Surrogate-model predictions

alpha-Al2O3, O at an interstitial site next to the Mn_i defect / estimated HSE06 / binding energy (positive if they attract) (Mn_i(-1) + O_i(-2) → Mn_i–O_i(-3)) 0.03 eV
InGaZnO4 in P2/m, 1NN complex of Li on the Ga sublattice with Mg substituting for In, an ordered alloy / surrogate HSE06 / complex binding energy with E_F at the conduction band's bottom -0.7 eV